Formula  Symmetry  Theory  C12 [GPa]
Au2B2Ir3  I4/mcm  ML-r2SCAN meta-GGA  171
C12H12Br2BeN2  C2/c  ML-r2SCAN+rVV10  9
Fe6KNaP4  P4/mmm  ML-r2SCAN meta-GGA  34
CClNPPb  Pnma  ML-r2SCAN meta-GGA  27
AlIr2O6  P321  ML-r2SCAN meta-GGA  195
AlIn3O2Y3  P-62m  ML-r2SCAN meta-GGA  55
Mg4Pt2Cu  R-3m  ML-r2SCAN meta-GGA  76
Au7Ge7InPdSc4  Cm  ML-r2SCAN meta-GGA  81